ML estimates (not calculations)

Ag24S8BrF7 [R3] by ML-evGW0 → predicted Eg 1.48 eV
Fm-3m Ir2P(110) on P-4m2 InGaSb2(100) [zincblende (110)] by ML-r2SCAN+rVV10 with HSE06 band edges (remark: this method failed a lab check) → Ec − EF at the interface -0.08 eV
AlSZr3 [Cmcm], (010) face by ML-r²SCAN → WF 3.65 eV
LaGa0.75Sc0.25O3/LaGaO3 heterojunction, coherently strained to (001)-oriented Ba0.5Pb0.5Hf0.25Sn0.75O3 by an ML model of a dielectric-dependent hybrid with spin–orbit coupling (remark: this method failed a lab check) → conduction band offset of LaGaO3 with respect to LaGa0.75Sc0.25O3 -0.87 eV
amorphous Nb2O5–ZrO2–MgO (36.1 mol% Nb2O5, 40.8 mol% ZrO2, 23.1 mol% MgO) by ML-r²SCAN (remark: a learned potential made the glass) → εs 21.7
O17V2W4 [P1] by ML-HSE06 → predicted Eg 2.77 eV
cubic BaF2(111) on a tetragonal CuInS2(110) substrate by ML-r2SCAN+rVV10 (remark: this method failed a lab check) → separation work 0.61 J/m²
RhAsS [P213], (100) surface by ML-r2SCAN+D4 → surface energy per unit area 1.41 J/m²
amorphous Se58Si23Te19 by ML-r2SCAN+rVV10 (remark: a learned potential made the glass) → elastic modulus 12.8 GPa
Ag2Ga2SeS3 [C2], Sn on Se's site by an ML model of the study of a defect (r2SCAN, against HSE06's band edges) (remark: further charges may be stable) → defect formation energy E_f (EF at midgap, most favorable chemical potentials) 2.06 eV
Rh(001) coating on PbF2(110) by ML-r2SCAN+rVV10 with HSE06 band edges → Ec − EF at the interface 2.70 eV
PbZr0.5Ti0.5O3/PbTiO3 heterojunction, coherently strained to (001)-oriented SrTiO3 by an ML model of a dielectric-dependent hybrid with spin–orbit coupling (remark: this method failed a lab check) → conduction band offset of PbTiO3 with respect to PbZr0.5Ti0.5O3 -0.59 eV
Al0.375Ga0.625As0.4375P0.5625/Al0.0625Ga0.9375As on GaAs(001) by ML-HSE06 with spin–orbit coupling (remark: this method failed a lab check) → valence band offset of Al0.375Ga0.625As0.4375P0.5625 with respect to Al0.0625Ga0.9375As -0.35 eV
GeS monolayer/ZrSiTe by ML-r2SCAN+rVV10 with HSE06 band edges (remark: this method failed a lab check) → Ec − EF at the interface 1.72 eV
diamond(001) contacted by VRh by ML-r2SCAN with HSE06 band edges (remark: this method failed a lab check) → Ec − EF at the interface 3.98 eV
Ga8Pd7PtTe8 [F-43m], (331) face by ML-r²SCAN → surface energy per unit area 0.58 J/m²